Approximate values: calculated results with some random noise added.

Turning to Vac_Sn-mediated Zr_Sn diffusion in rutile O2Sn (4- charge state), the approximate DFT (r2SCAN) max. ETS over solute jumps amounts to about 3.73 eV.
At the approximate r2SCAN+rVV10 level, the W_sep for orthorhombic ScSi(010)/hexagonal WS2(0001) (remark: this method failed a lab check: work of separation) is 0.6 J/m2.
The approximate hybrid DFT (HSE06) number for the metastable transition level ε(3+/4+) measured down from the CBM of a C-for-O substitution adjacent to a Si-for-Hf substitution (C_O–Si_Hf) in polar orthorhombic HfO2 (Pca21) is about 2.56 eV.
When Sc on Zr's site next to interstitial F in monoclinic ZrO2 (P21/c) (remark: Sc_Zr–F_i(0) can rearrange into a lower defect; the host may rearrange around Sc_Zr–F_i(0); Sc_Zr–F_i can rearrange into a lower defect; the host may rearrange around F_i(0); F_i can rearrange into a lower defect) is treated with approximate hybrid DFT (HSE06), the binding energy of the complex for neutral pair from neutral constituents (isolated defects minus complex) is about 1.0 eV.
For a PdBi2 contact to monolayer SnO, the approximate r2SCAN+rVV10 ideal work of separation (unrelaxed) is 0.2 J/m2.
The approximate hybrid DFT (HSE06) binding energy of the complex for neutral pair from neutral constituents (isolated defects minus complex) for a Sb-for-Sn substitution adjacent to a Sn vacancy defect (Sb_Sn–Vac_Sn) in rutile O2Sn (remark: the host may rearrange around Sb_Sn–v_Sn(0); Sb_Sn–v_Sn can rearrange into a lower defect; v_Sn(0) can rearrange into a lower defect; the host may rearrange around v_Sn(0); v_Sn can rearrange into a lower defect) is 1.90 eV.
The table lists the approximate r2SCAN with HSE06 band edges ΦBp for Zn on H-terminated diamond(111) (remark: this method failed its lab check) as 0.68 eV.
The approximate DFT (r2SCAN) transition level ε(3−/1−) measured from the VBM for a F-for-O substitution adjacent to interstitial O (F_O–O_i) in hexagonal La2O3 (remark: F_O–O_i(-1) has rearranged away from the named sites; the host may rearrange around F_O–O_i(-3)) is 4.33 eV.
Note on a Sc-for-Hf substitution adjacent to a Ti-for-Hf substitution (Sc_Hf–Ti_Hf) in monoclinic HfO2 (P21/c): transition level ε(2−/1−) measured from the VBM with approximate PBE0 is about 4.28 eV.
With exchange and correlation described by approximate hybrid DFT (HSE06), the dopant segregation energy (interface minus Si bulk) for an interfacial In_Ge or In_Si defect in the Si0.5Ge0.5/Si(111) heterostructure (1.95×10¹⁴/cm²) (remark: the alloy is an ordered stand-in) is -0.4 eV.
What does approximate hybrid DFT (HSE06) give for the transition level ε(2−/0) measured from the VBM of an O vacancy defect adjacent to an O vacancy defect (Vac_O–Vac_O) in ordered Hf0.5Zr0.5O2 (Pc, ordered alloy structure)? about 5.1 eV.
Q: What is the approximate r2SCAN+rVV10 with HSE06 band edges CBO (PtSSe − WSe2) for PtSSe on WSe2? A: about -0.58 eV.
Entry for I in W at 700 K: approximate DFT (r2SCAN) ΔG_seg (bulk → GB) = -2.40 eV.
The approximate r2SCAN+rVV10 data give the ideal work of separation (unrelaxed) for a 1T-TaS2 contact to monolayer SnSe as about 0.2 J/m2.
The predicted transition level ε(0/1+) measured from the VBM for a Zn-for-Ga substitution adjacent to a Zr-for-Ga substitution (Zn_Ga–Zr_Ga) in beta-Ga2O3 (C2/m), using approximate hybrid DFT (HSE06), is about 0.7 eV.
Next is P at a substitutional site adjacent to Zn at a substitutional site (P_Si–Zn_Si) in Si, where approximate hybrid DFT (HSE06) puts the binding energy of the complex for neutral pair from neutral constituents (isolated defects minus complex) at 1.8 eV.
As for a Be vacancy defect adjacent to an O vacancy defect (Vac_Be–Vac_O) in wurtzite BeO (P63mc), the transition level ε(1+/2+) measured from the VBM with approximate hybrid DFT (HSE06) comes out at 0.72 eV.
